{"formula": "Er2DyLi3Te4S2", "sg": "P-3m1", "xc": "ML-r2SCAN+rVV10 shifted to the HSE06 gap", "remark": "4f levels left out", "predicted energy difference ΔE (absorption onset minus band gap) [eV]": 1.16}
{"formula": "TiHfLiO6", "sg": "P42nm", "xc": "ML-r2SCAN+U shifted to the HSE06 gap", "predicted energy difference ΔE (absorption onset minus band gap) [eV]": 0.13}
{"formula": "ordered Mo0.5W0.5Se3", "sg": "P-4c2", "xc": "ML-r2SCAN shifted to the HSE06 gap", "predicted energy difference ΔE (absorption onset minus band gap) [eV]": 0.27}
{"formula": "C10H7ClN2O2", "sg": "I4/mmm", "xc": "ML-r2SCAN+rVV10 shifted to the HSE06 gap", "predicted energy difference ΔE (absorption onset minus band gap) [eV]": 0.08}
{"formula": "Sn2LiIF4", "sg": "C2/m", "xc": "ML-r2SCAN+rVV10 shifted to the HSE06 gap", "predicted energy difference ΔE (absorption onset minus band gap) [eV]": 0.23}
{"formula": "Cu2Ti3In(AsO4)6", "sg": "R3", "xc": "ML-r2SCAN+U shifted to the HSE06 gap", "predicted energy difference ΔE (absorption onset minus band gap) [eV]": 0.01}
{"formula": "Cs2TiAg3F12", "sg": "R-3", "xc": "ML-r2SCAN shifted to the HSE06 gap", "predicted energy difference ΔE (absorption onset minus band gap) [eV]": 0.07}
{"formula": "UFr2O2Se2", "sg": "C2/m", "xc": "ML-r2SCAN+rVV10 shifted to the HSE06 gap", "predicted energy difference ΔE (absorption onset minus band gap) [eV]": 0.11}
{"formula": "Si3H4CO", "sg": "Imma", "xc": "ML-r2SCAN+rVV10 shifted to the HSE06 gap", "predicted energy difference ΔE (absorption onset minus band gap) [eV]": 0.35}
{"formula": "Sr3H5Br", "sg": "Cmcm", "xc": "ML-r2SCAN shifted to the HSE06 gap", "predicted energy difference ΔE (absorption onset minus band gap) [eV]": 0.68}
{"formula": "La2AcSbAs2S6O3", "sg": "P42/mmc", "xc": "ML-r2SCAN+rVV10 shifted to the HSE06 gap", "predicted energy difference ΔE (absorption onset minus band gap) [eV]": 0.23}
{"formula": "KNpAs2S8", "sg": "P42/mbc", "xc": "ML-r2SCAN+rVV10 shifted to the HSE06 gap", "predicted energy difference ΔE (absorption onset minus band gap) [eV]": 0.11}
{"formula": "AlGaGeSe4", "sg": "Pnma", "xc": "ML-r2SCAN+rVV10 shifted to the HSE06 gap", "predicted energy difference ΔE (absorption onset minus band gap) [eV]": 0.22}
{"formula": "AlAgSe", "sg": "Pca21", "xc": "ML-r2SCAN+rVV10 shifted to the HSE06 gap", "predicted energy difference ΔE (absorption onset minus band gap) [eV]": 0.42}
{"formula": "ordered SnTe0.75S0.25", "sg": "Pmn21", "xc": "ML-r2SCAN+rVV10 shifted to the HSE06 gap", "predicted energy difference ΔE (absorption onset minus band gap) [eV]": 0.13}
{"formula": "FeNa2SbS5", "sg": "Pnma", "xc": "ML-r2SCAN+rVV10 shifted to the HSE06 gap", "predicted energy difference ΔE (absorption onset minus band gap) [eV]": 0.14}
{"formula": "WNiNdNaO6", "sg": "P21/m", "xc": "ML-r2SCAN+U shifted to the HSE06 gap", "remark": "4f levels left out", "predicted energy difference ΔE (absorption onset minus band gap) [eV]": 0.11}
{"formula": "NaLaI4", "sg": "P2/m", "xc": "ML-r2SCAN+rVV10 shifted to the HSE06 gap", "predicted energy difference ΔE (absorption onset minus band gap) [eV]": 0.49}
{"formula": "SnSrTeO6", "sg": "P312", "xc": "ML-r2SCAN+U shifted to the HSE06 gap", "predicted energy difference ΔE (absorption onset minus band gap) [eV]": 0.51}
{"formula": "Os2OBr8", "sg": "C2/m", "xc": "ML-r2SCAN+U+rVV10 shifted to the HSE06 gap", "predicted energy difference ΔE (absorption onset minus band gap) [eV]": 0.10}
{"formula": "FeAsP4O14", "sg": "P1", "xc": "ML-r2SCAN+U shifted to the HSE06 gap", "predicted energy difference ΔE (absorption onset minus band gap) [eV]": 0.07}
{"formula": "Ca3Ga3Ag3Te7S2", "sg": "Pmmm", "xc": "ML-r2SCAN+rVV10 shifted to the HSE06 gap", "predicted energy difference ΔE (absorption onset minus band gap) [eV]": 0.44}
{"formula": "MgGdKO3", "sg": "Cmcm", "xc": "ML-r2SCAN+U shifted to the HSE06 gap", "predicted energy difference ΔE (absorption onset minus band gap) [eV]": 0.20}
{"formula": "C10H18BF3NO3PMo", "sg": "P-1", "xc": "ML-r2SCAN+rVV10 shifted to the HSE06 gap", "predicted energy difference ΔE (absorption onset minus band gap) [eV]": 0.02}
{"formula": "In3GeTe9S2", "sg": "P21/c", "xc": "ML-r2SCAN+rVV10 shifted to the HSE06 gap", "predicted energy difference ΔE (absorption onset minus band gap) [eV]": 0.24}
{"formula": "In7Te10", "sg": "R32", "xc": "ML-r2SCAN+rVV10 shifted to the HSE06 gap", "predicted energy difference ΔE (absorption onset minus band gap) [eV]": 0.10}
{"formula": "FrBiS2O8", "sg": "R-3", "xc": "ML-r2SCAN shifted to the HSE06 gap + SOC", "predicted energy difference ΔE (absorption onset minus band gap) [eV]": 0.03}
{"formula": "RuYb2SrO6", "sg": "P41", "xc": "ML-r2SCAN shifted to the HSE06 gap", "predicted energy difference ΔE (absorption onset minus band gap) [eV]": 0.02}
{"formula": "C9H13N4NdO9", "sg": "P-1", "xc": "ML-r2SCAN+rVV10 shifted to the HSE06 gap", "remark": "4f levels left out", "predicted energy difference ΔE (absorption onset minus band gap) [eV]": 0.05}
{"formula": "PtCoHo2O6", "sg": "P21/c", "xc": "ML-r2SCAN+U shifted to the HSE06 gap", "remark": "4f levels left out", "predicted energy difference ΔE (absorption onset minus band gap) [eV]": 0.20}
{"formula": "Zr4Ba5SiO15", "sg": "P1", "xc": "ML-r2SCAN shifted to the HSE06 gap", "predicted energy difference ΔE (absorption onset minus band gap) [eV]": 0.27}
{"formula": "InHgAgF6", "sg": "P-31c", "xc": "ML-r2SCAN shifted to the HSE06 gap", "predicted energy difference ΔE (absorption onset minus band gap) [eV]": 0.45}